SnMg2Ti3 intermetallic in P6/mmm
functional: ML-r2SCAN meta-GGA
wavelength (dip in reflectance): 442 nm